Machine-learning estimates, not calculations

Compound & Symmetry & System & Functional & Result \\
\hline
monoclinic HfO2 & P21/c & Lu on Hf's site next to interstitial Co & surrogate HSE06 hybrid DFT & binding energy (positive if they attract) (Lu_Hf(-1) + Co_i(+2) → Lu_Hf–Co_i(+1)) 0.66 eV \\
alpha-alumina & R$\bar{3}$c & Fe$_{i}$-C$_{O}$ & ML-predicted HSE06 hybrid DFT & binding energy (positive if they attract) (C_O(+3) + Fe_i(+3) → C_O–Fe_i(+6)) -1.7 eV \\
4H-SiC & P63mc & B on C's site next to Cd on C's site & ML-predicted HSE06 hybrid DFT & binding energy (positive if they attract) (between neutral defects) 1.46 eV \\